Estimates, from a fitted model

# ML-estimated atomic volume Ω [Å³]; ML-estimated total thermal conductivity [W/(m K)]; ML-estimated Debye temperature θ_D [K]
Na2FeNiC6P6: 17.38 4.27 353
Sr₇P₃Cl₂F₃: 25.5 1.38 289
AgBr₀.₉₇O₀.₀₃: 24.2 0.71 145
holmium oxide bromide (HoOBr): 19.86 3.44 234
Bi₇Tm₂₁Sr₈C₁₂: 23.4 6.3 261
Ca₃As₆Ag₂₀ (space group Fm3̄m): 19.01 19.3 192
Ag₂Ba₂B₁₀H₂O₁₉: 11.29 1.54 360
Rb0.9Co0.99V1.01F6: 14.36 1.94 324